Q: What does ML-r2SCAN and HSE06 give for Rb2HfTe3 (P21/c)?
A: The electronic permittivity is 6.48.